Machine-learning estimates, not calculations

Calculations on orthorhombic KAs(010) on a tetragonal Bi₂O₂Se(101) substrate with ML-predicted r2SCAN+rVV10 yield an ideal work of separation (W_sep) of 0.52 J/m2.

Calculations on the BaO-terminated BaSnO₃(001)–Pt(001) interface with ML-predicted r2SCAN+rVV10 (remark: this method failed a lab check: a work of adhesion's change between two substrates) yield a separation work of 1.2 J/m2.